# Neural-network predictions for possibly hypothetical materials

We ran ML-DFT (r2SCAN) on hexagonal Cu2 Hf1 Sn1 (P6₃/mmc) and found that its formation energy is -0.21 eV per atom.